Formula & Method & Interface energy [J/m²] \\
\hline
BaSi on top of InAs(110) & ML-DFT (r2SCAN) & -0.75 \\
ZrNi2Ga on AlP(001) & ML-DFT (r2SCAN) & 0.37 \\
Ni$_{2}$In$_{3}$ on top of GaAs(100) & ML-DFT (r2SCAN) & 0.91 \\
Pd$_{5}$B$_{2}$ on top of AlGaN$_{2}$(10$\bar{1}$0) & ML-DFT (r2SCAN) & 1.52 \\
Sc$_{5}$Pb$_{3}$ on top of CdZnTe$_{2}$(110) & ML-DFT (r2SCAN) & -0.50 \\
Nb4N5 on 3C-SiC(001) & ML-DFT (r2SCAN) & 1.34 \\
TiRu on top of 4H-SiC(0001) & ML-DFT (r2SCAN) & 2.34 \\
HfPt$_{3}$ on top of F-terminated diamond(110) & ML-DFT (r2SCAN) & -2.88 \\